Neither calculated nor measured, every value below is a machine-learned model's estimate of what the named method would find. Some random noise has been added.

The ML-predicted r2SCAN meta-GGA impurity-modified work of separation for NiAl (110)/Si-terminated Ti3SiC2 (0001) with 0.75 ML of O between film and substrate (remark: not checked against measurements) is about 0.9 J/m2.
Estimated binding energy (neutral defects, > 0 is attractive) for bismuth substituting for nitrogen adjacent to silicon substituting for nitrogen in hexagonal boron nitride (ML-predicted HSE06 hybrid DFT): 1.48 eV.
The ML-predicted HSE06 hybrid DFT value of the complex binding energy (positive if bound) for neutral defects for the Zn–Ti complex (Zn_i–Ti_i) in Si-I is 1.3 eV.
In ML-predicted r2SCAN meta-GGA, the interfacial segregation energy (energy at the preferred interface site, taking the semiconductor interior as zero) associated with C occupying one Si site sitting between the Hf3Ge2 film and the Si (001) surface (remark: an idealized interface) is -1.0 eV.
Note on W (110) on Sc2O3 (110) with a sheet density of 8.8e14 S atoms per cm² trapped beneath the film (remark: not checked against measurements): interfacial work of separation with ML-predicted r2SCAN meta-GGA is 0.16 J/m2.
If ML-predicted r2SCAN meta-GGA is used for AgMg (110)/IrO2 (100) with a sheet density of 1.4e15 B atoms per cm² between film and substrate (remark: not checked against measurements), the resulting relaxed separation work (lower of the values for leaving the impurity on the film or on the substrate) is 2.3 J/m2.
What does ML-predicted HSE06 hybrid DFT give for the pairing energy (neutral defects, > 0 is attractive) of Ru on Ge's site next to interstitial H in diamond-cubic Ge (Fd-3m)? 1.8 eV.
If ML-predicted r2SCAN meta-GGA is used for Ni (001) on LiTaO3 (11-20) with H impurities at 2.5e14 cm⁻² trapped beneath the film (remark: not checked against measurements), the resulting interfacial work of separation (both surfaces relaxed, impurity retained by the one that binds it more strongly) is about 1.21 J/m2.
For a system consisting of Al3Sc (111) bonded to IrO2 (110) with 6.7e14 atoms/cm² of F in between (remark: not checked against measurements), the ML-predicted r2SCAN meta-GGA work of separation is 3.1 J/m2.
For a system consisting of interstitial Cu at the amorphous PrYO3/Ge (001) interface (remark: an idealized interface; a learned potential made the glass), the ML-predicted r2SCAN meta-GGA segregation energy (final minus initial energy as the dopant leaves the semiconductor interior for the best interface site) is about -1.5 eV.
We report the ML-predicted r2SCAN meta-GGA segregation energy (dopant energy at the best interface site minus that inside the semiconductor) for one Al atom in place of a host Ge atom at the plane of contact between Ni2Si and Ge (001) (remark: an idealized interface) as about -0.6 eV.
Result for a single Zr interstitial at the Si (110) face beneath a layer of ErSi (remark: an idealized interface), ML-predicted r2SCAN meta-GGA level, dopant segregation energy (positive if the dopant prefers the semiconductor interior to every interface site): -1.12 eV.
The value we adopt for the ML-predicted HSE06 hybrid DFT binding energy (positive if they attract) (between neutral defects) of the Cu_i–Se_O complex in bixbyite In2O3 (Ia-3) is 0.4 eV.
Based on ML-predicted HSE06 hybrid DFT, the E<sub>bind</sub> (positive if bound) for neutral defects for the (C<sub>Si</sub>–Zr<sub>i</sub>) defect complex in quartz (SiO<sub>2</sub>) (P3<sub>2</sub>21) is estimated at 4.3 eV.
The ML-predicted r2SCAN meta-GGA prediction for the relaxed film-substrate work of separation of the Au (111)/Ni2Si (210) interface with B at 13.7 atoms per nm² (remark: not checked against measurements) is 1.5 J/m2.
The ML-predicted r2SCAN meta-GGA interface segregation energy (lowest-energy interface site minus semiconductor bulk site) for an interstitial Cu atom at the SiGe (001) face beneath a layer of PdTe (remark: an idealized interface) is -1.4 eV.
Here the dopant segregation energy for one Zr atom in an interstitial position at the plane of contact between GdSi (FeB type) and Ge (001) (remark: an idealized interface) is given by ML-predicted r2SCAN meta-GGA as -4.7 eV.
We consider a layer of Ta (110) on a substrate of C-terminated Ti3AlC (111) with H at an areal density of 6.7 nm^-2 sandwiched between them (remark: not checked against measurements), for which the ML-predicted r2SCAN meta-GGA relaxed separation work is 4.27 J/m2.
